1L-BiOI/graphite interface / ML-r2SCAN+rVV10 / unrelaxed work of adhesion: 0.26 J m-2